# Approximate values from a learned model for real and hypothetical materials

ML-r2SCAN gives AgAuIn2S4 in I-4 an ion-clamped dielectric constant (r²SCAN) of 8.4.
ML-r2SCAN predicts that Ti8Nb3SbO26 in #1 has an electronic contribution to the dielectric constant of 5.89.
ML-HSE06 predicts that Ag3PbF7 in #8 has an electronic contribution to the dielectric constant of 3.15.
ML-r²SCAN+U and HSE06 predicts that Ba3SrY8Cu4O20 in #6 has an electronic contribution to the dielectric constant of 4.10.